ML estimates (not calculations):

the β-Al0.5In0.25Ga1.25O3–β-Ga0.75Al1.25O3 heterointerface on a (010) β-In0.25Ga1.75O3 substrate was studied in an ML model of a dielectric-dependent hybrid + SOC (remark: this method failed a lab check), where its hole barrier from the first layer into the second equals 0.2 eV.
Within an ML model of a dielectric-dependent hybrid + SOC, β-Al0.25In0.25Ga1.5O3/β-Al1.5Ga0.5O3 on β-Ga2O3(001) (remark: this method failed a lab check) is found to have a hole barrier from the first layer into the second of 0.3 eV.